* Ca$_{2}$TiSnSi$_{2}$O$_{10}$ (space group P-1), Ga$_{\mathrm{Si}}$ defect, under the most favorable growth conditions for the defect: ML-r2SCAN with HSE06 band edges (remark: further charges may be stable) formation energy with Fermi level in mid gap 0.9 eV
* InAs (space group F-43m), Pm$_{\mathrm{In}}$ defect: an ML model of the study of a defect (r2SCAN+rVV10, against HSE06's band edges) (remark: further charges may be stable) defect's formation energy in mid-gap, under the growth that favours it 1.9 eV
* Ba$_{2}$MgGa$_{2}$P$_{4}$ (space group C2/m), Li$_{\mathrm{Mg}}$ defect, under the most favorable growth conditions for the defect: ML-r2SCAN with HSE06 band edges (remark: further charges may be stable) formation energy with Fermi level in mid gap 0.5 eV
* Ag3Sn2Si3P6 (space group I-43m), As on P's site, in the growth that favours it most: ML-r2SCAN with HSE06 band edges (remark: further charges may be stable) formation energy with Fermi level in mid gap 0.0 eV
* YSc$_{3}$S$_{6}$ (space group P2$_{1}$/m), Nd$_{\mathrm{Y}}$ defect, under the most favorable growth conditions for the defect: ML-r2SCAN with HSE06 band edges (remark: further charges may be stable) formation energy with Fermi level in mid gap 0.0 eV
* CdIn$_{4}$P$_{4}$Se (space group R3m), Li$_{\mathrm{Cd}}$ defect, under the most favorable growth conditions for the defect: ML-r2SCAN+rVV10 with HSE06 band edges (remark: further charges may be stable) formation energy with Fermi level in mid gap 0.6 eV
* FeSi4As4 (space group P1), Te on As's site, in the growth that favours it most: ML-r2SCAN with HSE06 band edges (remark: further charges may be stable) formation energy with Fermi level in mid gap 0.7 eV
* MgZnSe$_{2}$ (space group Cm), O$_{\mathrm{Zn}}$ defect, under the most favorable growth conditions for the defect: ML-r2SCAN+rVV10 with HSE06 band edges (remark: further charges may be stable) formation energy with Fermi level in mid gap 2.8 eV
* InSiS3 (space group C2/m), F on S's site, in the growth that favours it most: ML-r2SCAN+rVV10 with HSE06 band edges (remark: further charges may be stable) formation energy with Fermi level in mid gap 0.5 eV
* alpha-GaF$_{3}$, H$_{\mathrm{i}}$ defect, under the most favorable growth conditions for the defect: ML-r2SCAN with HSE06 band edges (remark: further charges may be stable) formation energy with Fermi level in mid gap 0.3 eV
* K$_{3}$NaSi$_{4}$ (space group P2$_{1}$/c), Cu$_{\mathrm{K}}$ defect, under the most favorable growth conditions for the defect: ML-r2SCAN with HSE06 band edges (remark: further charges may be stable) formation energy with Fermi level in mid gap 1.2 eV
* Ca3Rh2Si3O12 (space group Ia-3d), Dy on Ca's site, in the growth that favours it most: ML-r2SCAN with HSE06 band edges (remark: further charges may be stable) formation energy with Fermi level in mid gap 0.7 eV